ML-r2SCAN meta-GGA predicts that GaSnO(BO$_3$) (space group Pnma, orthorhombic) has a zero-point energy of 87 meV per atom.
ML-r2SCAN+rVV10 and r2SCAN gives ordered Sc$_2$Se$_{1.5}$S$_{1.5}$ (space group P2/m, monoclinic) a highest infrared-active longitudinal optical mode frequency of 383 1/cm.
ML-r2SCAN+rVV10 predicts that Ta$_3$NbMoSe$_{10}$ (space group R3m, rhombohedral) has a ρλ of 50.0 ×10⁻¹⁶ Ω m².
ML-r2SCAN meta-GGA gives HfScNi$_4$Zn$_2$ (space group P4/mmm, tetragonal) a N(E$_F$) including spin-orbit coupling of 0.641 per eV per atom.